Machine-learning estimates, not calculations

BaCl$_{2}$ (100) (Pnma) on a BaHBr (001) (P4/nmm) substrate / ML-predicted r²SCAN+rVV10 / separation work 0.56 J/m²
Co$_{2}$MnGa (100) (Fm$\bar{3}$m) on a BaWO$_{4}$ (001) (I4$_{1}$/a) substrate / ML-predicted r²SCAN+rVV10 (remark: this method failed a lab check: work of separation) / separation work 1.35 J/m²
BaMg$_{2}$Bi$_{2}$ (0001) (P$\bar{3}$m1) on a PbO (100) (Pbcm) substrate / ML-predicted r²SCAN+rVV10 / separation work 0.36 J/m²
SrAg$_{5}$ (0001) (P6/mmm) on an YB$_{2}$ (11$\bar{2}$0) (P6/mmm) substrate / ML-predicted r²SCAN+rVV10 / separation work 2.13 J/m²